# Learned estimates of DFT results for possibly hypothetical materials (not first-principles results)

ML-r2SCAN run on CoCr2Se3Te [Cm] finished: largest spin magnetic moment in an atom-centered sphere = 3.00 Bohr magnetons
ML-r2SCAN run on Co3Ni2Pt4 [C2/m] finished: largest spin magnetic moment in an atom-centered sphere = 2.20 Bohr magnetons
ML-r2SCAN run on Mo6GaAu [Pm-3] finished: largest spin magnetic moment in an atom-centered sphere = 0.31 Bohr magnetons
ML-r2SCAN+rVV10 run on Al3Ni6Te10Ir6 [Pmm2] finished: largest spin magnetic moment in an atom-centered sphere = 0.51 Bohr magnetons
ML-r2SCAN+U run on LuFe2CrO6 [R3] finished: largest spin magnetic moment in an atom-centered sphere = 3.98 Bohr magnetons
ML-r2SCAN run on CrRh9Bi2 [P4/mmm] finished: largest spin magnetic moment in an atom-centered sphere = 2.71 Bohr magnetons
ML-r2SCAN+U run on Na2MnGa2O6 [P3221] finished: largest spin magnetic moment in an atom-centered sphere = 2.62 Bohr magnetons
ML-r2SCAN run on Pd9Cu2Au [P4/mmm] finished: largest spin magnetic moment in an atom-centered sphere = 0.32 Bohr magnetons
ML-r2SCAN run on Mn13Si2 [P-1] finished: largest spin magnetic moment in an atom-centered sphere = 3.58 Bohr magnetons
ML-r2SCAN run on Bi6US8 [P-31m] finished: largest spin magnetic moment in an atom-centered sphere = 2.12 Bohr magnetons
ML-r2SCAN+U run on Sr5Te4MoO15 [Cmmm] finished: largest spin magnetic moment in an atom-centered sphere = 1.07 Bohr magnetons
ML-r2SCAN run on Mn3Cu [Pmmn] finished: largest spin magnetic moment in an atom-centered sphere = 3.71 Bohr magnetons
ML-r2SCAN+U run on SrCaMnMoO6 [F-43m] finished: largest spin magnetic moment in an atom-centered sphere = 4.10 Bohr magnetons
ML-r2SCAN run on Mg2Al2Te2Ir3Os3 [I-4m2] finished: largest spin magnetic moment in an atom-centered sphere = 0.40 Bohr magnetons
ML-r2SCAN run on Ti6O2Ir [P-62m] finished: largest spin magnetic moment in an atom-centered sphere = 0.24 Bohr magnetons
ML-r2SCAN run on Ni24Ir5 [I-43m] finished: largest spin magnetic moment in an atom-centered sphere = 0.94 Bohr magnetons
ML-r2SCAN run on Sc2CoSb2RuAu [P-3m1] finished: largest spin magnetic moment in an atom-centered sphere = 1.18 Bohr magnetons
ML-r2SCAN+U run on KVO3 [Pnma] finished: largest spin magnetic moment in an atom-centered sphere = 0.77 Bohr magnetons
ML-r2SCAN+U run on Ra2FeScO5 [Cmc21] finished: largest spin magnetic moment in an atom-centered sphere = 3.70 Bohr magnetons
ML-r2SCAN run on HfTi2Mn [F-43m] finished: largest spin magnetic moment in an atom-centered sphere = 3.09 Bohr magnetons
ML-r2SCAN run on Mg2V2Ge2C [I4/mmm] finished: largest spin magnetic moment in an atom-centered sphere = 0.90 Bohr magnetons
ML-r2SCAN run on AlV3GaMo3 [C2/m] finished: largest spin magnetic moment in an atom-centered sphere = 0.65 Bohr magnetons
ML-r2SCAN run on YFe2Rh2Ti [Immm] finished: largest spin magnetic moment in an atom-centered sphere = 2.72 Bohr magnetons
ML-r2SCAN run on Li3Zn2RuO6 [C2/m] finished: largest spin magnetic moment in an atom-centered sphere = 1.58 Bohr magnetons
ML-r2SCAN run on MgCdMn4S8 [I-4m2] finished: largest spin magnetic moment in an atom-centered sphere = 3.91 Bohr magnetons
ML-r2SCAN run on La2MnPt3 [R-3m] finished: largest spin magnetic moment in an atom-centered sphere = 4.00 Bohr magnetons
ML-r2SCAN+U+rVV10 run on Mn(NO3)2Br2 [C2/m] finished: largest spin magnetic moment in an atom-centered sphere = 4.14 Bohr magnetons
ML-r2SCAN run on NaV2Cu2O4 [C2/m] finished: largest spin magnetic moment in an atom-centered sphere = 1.38 Bohr magnetons
ML-r2SCAN run on ZrTaV4Zn8 [P-3m1] finished: largest spin magnetic moment in an atom-centered sphere = 1.70 Bohr magnetons
ML-r2SCAN+U run on Zr3Y2UO9 [C2/m] finished: largest spin magnetic moment in an atom-centered sphere = 2.05 Bohr magnetons
ML-r2SCAN run on Sr22YVGa2Sn [Amm2] finished: largest spin magnetic moment in an atom-centered sphere = 2.68 Bohr magnetons
ML-r2SCAN run on Zr4CoOs7Pd18W2 [R3m] finished: largest spin magnetic moment in an atom-centered sphere = 2.16 Bohr magnetons